Estimated by a model fitted to DFT

Task: estimate the estimated r²SCAN+rVV10 result for B2 NdHg (100) on rhombohedral perovskite LaCuO₃ (10-14).
Answer: W_sep 5.4 J m⁻²

Task: estimate the estimated r²SCAN+rVV10 result for tetragonal MnIr (112) on hexagonal Zn (10-10).
Answer: W_sep 3.2 J m⁻²

Q: What does estimated r²SCAN+rVV10 give for TiAl3-type NbGa₃ (101) on hexagonal Sr (10-11)?
A: The W_sep is 2 J m⁻².

Task: estimate the estimated r²SCAN+rVV10 result for tetragonal Zr₃GeO₈ (001) on rhombohedral NiTiO₃ (10-11).
Answer: W_sep 1.5 J m⁻²

Q: What does estimated r²SCAN+rVV10 give for Pnma Ir3Si4(100) on Pnma SrH2(100) (remark: this method failed a lab check: work of separation)?
A: The W_sep is 1.8 J m⁻².

Task: estimate the estimated r²SCAN+rVV10 result for the Ir (001)/BaO-terminated BaTiO₃ (001) interface (remark: this method failed a lab check: a work of adhesion's change between two substrates).
Answer: W_sep 1 J m⁻²

Q: What does estimated r²SCAN+rVV10 give for trigonal SiTe₂ (0001) on hexagonal MoN (11-20)?
A: The W_sep is 1.6 J m⁻².

Task: estimate the estimated r²SCAN+rVV10 result for rhombohedral MgPSe₃ (0001) on cubic CeO₂ (111).
Answer: W_sep 0.6 J m⁻²

Task: estimate the estimated r²SCAN+rVV10 result for B1 ThSe (100) on tetragonal Hf₂Ge (101).
Answer: W_sep 1.9 J m⁻²

Task: estimate the estimated r²SCAN+rVV10 result for hexagonal Ti (0001) on cubic PbTe (110) (remark: this method failed a lab check: work of separation).
Answer: W_sep 2 J m⁻²

Q: What does estimated r²SCAN+rVV10 give for cubic LaPt₂ (100) on orthorhombic ZrPtGe (100)?
A: The W_sep is 3.4 J m⁻².

Task: estimate the estimated r²SCAN+rVV10 result for the Pd (001)/zinc blende-type SiC (110) interface (remark: this method failed its lab check).
Answer: W_sep 3.6 J m⁻²

Q: What does estimated r²SCAN+rVV10 give for tetragonal TaO₂ (100) on hexagonal MoC (10-11)?
A: The W_sep is 2.7 J m⁻².

Task: estimate the estimated r²SCAN+rVV10 result for 3C-Ag (111) on hexagonal Na₃Sb (10-10) (remark: this method failed a lab check: work of separation).
Answer: W_sep 0.7 J m⁻²

Task: estimate the estimated r²SCAN+rVV10 result for CrSi2-type TaGe₂ (10-10) on tetragonal Cu₂CdSiTe₄ (110) (remark: this method failed a lab check: work of separation).
Answer: W_sep 1.5 J m⁻²

Task: estimate the estimated r²SCAN+rVV10 result for orthorhombic BiInO₃ (100) on tetragonal AlInAs₂ (100) [zincblende (110)].
Answer: W_sep 2 J m⁻²

Q: What does estimated r²SCAN+rVV10 give for tetragonal CrO₂ (100) on hexagonal Mg (10-10)?
A: The W_sep is 2.9 J m⁻².

Task: estimate the estimated r²SCAN+rVV10 result for P63/mmc Hf(10-10) on P63/mmc LiO(0001) (remark: this method failed a lab check: work of separation).
Answer: W_sep 7.4 J m⁻²

Task: estimate the estimated r²SCAN+rVV10 result for FeB-type TiB (001) on hexagonal YGa₂ (11-20).
Answer: W_sep 3.1 J m⁻²

Q: What does estimated r²SCAN+rVV10 give for cubic Tl₂PtCl₆ (111) on trigonal La₂O₃ (0001)?
A: The W_sep is 0.7 J m⁻².

Task: estimate the estimated r²SCAN+rVV10 result for Im-3m V(110) on I4/mmm Pt2Si(100).
Answer: W_sep 4.7 J m⁻²

Q: What does estimated r²SCAN+rVV10 give for the Zn (0001)/ZrN (001) interface (remark: this method has passed no lab check, and failed one on pairs that react)?
A: The W_sep is 1.7 J m⁻².

Task: estimate the estimated r²SCAN+rVV10 result for NaCl-type TbAs (100) on cubic LaTe (100).
Answer: W_sep 1 J m⁻²

Task: estimate the estimated r²SCAN+rVV10 result for the Pt₃Sn (111)/α-cristobalite-type SiO₂ (001) interface (remark: this method failed a lab check: a work of adhesion's change between two substrates).
Answer: W_sep 1.6 J m⁻²

Task: estimate the estimated r²SCAN+rVV10 result for tetragonal Hf₃Si₂ (100) on orthorhombic K₂PtS₂ (011) (remark: this method failed a lab check: work of separation).
Answer: W_sep 1.1 J m⁻²

Q: What does estimated r²SCAN+rVV10 give for the Al (001)/NaTaO₃ (001) interface (remark: this method failed a lab check: a work of adhesion's change between two substrates)?
A: The W_sep is 1.1 J m⁻².

Q: What does estimated r²SCAN+rVV10 give for Nb(110) on TaN-ended Ta2N(10−11) (ε-Fe2N structure) (remark: this method has passed no lab check, and failed one on pairs that react)?
A: The W_sep is 3.5 J m⁻².

Q: What does estimated r²SCAN+rVV10 give for tetragonal Hf₂Ge (211) on tetragonal WSi₂ (101)?
A: The W_sep is 3.6 J m⁻².

Q: What does estimated r²SCAN+rVV10 give for cubic LaPd₃ (111) on trigonal TiS₂ (0001) (remark: this method failed a lab check: work of separation)?
A: The W_sep is 1.8 J m⁻².

Q: What does estimated r²SCAN+rVV10 give for tetragonal Zr₃Te (100) on tetragonal BiOCl (001) (remark: this method failed a lab check: work of separation)?
A: The W_sep is 1 J m⁻².

Task: estimate the estimated r²SCAN+rVV10 result for cubic Ti₂C (111) on cubic CsBr (110) (remark: this method failed a lab check: work of separation).
Answer: W_sep 0.7 J m⁻²

Q: What does estimated r²SCAN+rVV10 give for L12 ThRh₃ (100) on tetragonal FePt (101)?
A: The W_sep is 3.7 J m⁻².